{"compound": "NaCa3VN4", "space_group": "P-1", "system": "(011) face", "method": "ML-r2SCAN", "ionization energy [eV]": 2.5}
{"compound": "LaYO3", "space_group": "Pnma", "system": "(121) surface", "method": "ML-r2SCAN+rVV10", "ionization energy [eV]": 5.6}
{"compound": "BiAlO3", "space_group": "Pna2_1", "system": "(010) face", "method": "ML-r2SCAN+U", "ionization energy [eV]": 6.3}
{"compound": "Zn6PtO8", "space_group": "Cmcm", "system": "(120) face", "method": "ML-r2SCAN", "ionization energy [eV]": 5.3}
{"compound": "NaVCl6", "space_group": "C2/c", "system": "(10-1) surface", "method": "ML-r2SCAN", "ionization energy [eV]": 7.7}
{"compound": "Zn3(PO4)2", "space_group": "P2_1/c", "system": "(11-2) face", "method": "ML-r2SCAN+rVV10", "ionization energy [eV]": 7.6}
{"compound": "Ba2ZrZn2O6", "space_group": "Fd-3m", "system": "(111) surface", "method": "ML-r2SCAN", "ionization energy [eV]": 4.1}
{"compound": "SbSiS3", "space_group": "R-3", "system": "(0001) face", "method": "ML-r2SCAN+rVV10", "ionization energy [eV]": 5.6}
{"compound": "ScGa2Al2Sb5", "space_group": "C2", "system": "(100) surface", "method": "ML-r2SCAN", "ionization energy [eV]": 4.9}
{"compound": "Nd2MoAlO6", "space_group": "P2_1/c", "system": "(11-3) face", "method": "ML-r2SCAN", "remark": "4f levels left out", "ionization energy [eV]": 4.2}
{"compound": "CdAl4As4Se", "space_group": "R-3m", "system": "(10-14) face", "method": "ML-r2SCAN", "ionization energy [eV]": 5.5}
{"compound": "ScAl3Se6", "space_group": "P-31c", "system": "(10-10) face", "method": "ML-r2SCAN+rVV10", "ionization energy [eV]": 6.3}
{"compound": "Zn2Sb2O7", "space_group": "Fd-3m", "system": "(111) face", "method": "ML-r2SCAN", "ionization energy [eV]": 6.8}
{"compound": "NaSmS2", "space_group": "R-3m", "system": "(10-14) surface", "method": "ML-r2SCAN", "remark": "4f levels left out", "ionization energy [eV]": 5.3}
{"compound": "K2MoO4", "space_group": "P-1", "system": "(1-10) face", "method": "ML-r2SCAN", "ionization energy [eV]": 6.0}
{"compound": "Ni3WN4", "space_group": "Pmn21", "system": "(010) surface", "method": "ML-r2SCAN", "ionization energy [eV]": 5.1}
{"compound": "La2Ti3O9", "space_group": "P-3c1", "system": "(0001) face", "method": "ML-r2SCAN+rVV10", "ionization energy [eV]": 6.0}
{"compound": "Ag2Be2SnS5", "space_group": "P2/m", "system": "(10-1) surface", "method": "ML-r2SCAN+rVV10", "ionization energy [eV]": 5.8}
{"compound": "YPb4Se3O11", "space_group": "Cm", "system": "(100) face", "method": "ML-r2SCAN", "ionization energy [eV]": 5.5}
{"compound": "CuPO3", "space_group": "R-3", "system": "(10-11) face", "method": "ML-r2SCAN", "ionization energy [eV]": 5.8}
{"compound": "ScBO3", "space_group": "P2_1/c", "system": "(001) face", "method": "ML-r2SCAN", "ionization energy [eV]": 7.2}
{"compound": "NaTaP2", "space_group": "I-42d", "system": "(100) face", "method": "ML-r2SCAN", "ionization energy [eV]": 4.7}
{"compound": "YScMnAl9Ga4O24", "space_group": "P-1", "system": "(101) face", "method": "ML-r2SCAN", "ionization energy [eV]": 5.6}
{"compound": "Sr2SnO5", "space_group": "C2/c", "system": "(100) face", "method": "ML-r2SCAN", "ionization energy [eV]": 4.4}
{"compound": "SnTi2O6", "space_group": "P-31m", "system": "(10-10) face", "method": "ML-r2SCAN", "ionization energy [eV]": 7.7}
{"compound": "Al3RhO6", "space_group": "R3", "system": "(11-23) surface", "method": "ML-r2SCAN+rVV10", "ionization energy [eV]": 5.7}
{"compound": "BeSe2O6", "space_group": "Cc", "system": "(010) face", "method": "ML-r2SCAN+U+rVV10", "ionization energy [eV]": 8.3}
{"compound": "CaTe2", "space_group": "C2/c", "system": "(110) face", "method": "ML-r2SCAN", "ionization energy [eV]": 4.9}
{"compound": "BiBO3", "space_group": "Pna2_1", "system": "(010) face", "method": "ML-r2SCAN", "ionization energy [eV]": 6.4}
{"compound": "KLiBeCl4", "space_group": "P2_1/m", "system": "(100) face", "method": "ML-r2SCAN", "ionization energy [eV]": 7.2}
{"compound": "Cs2MgSe3", "space_group": "Cc", "system": "(010) surface", "method": "ML-r2SCAN+rVV10", "ionization energy [eV]": 3.7}
{"compound": "Mg4ZnSe5", "space_group": "R3m", "system": "(11-20) face", "method": "ML-r2SCAN", "ionization energy [eV]": 6.3}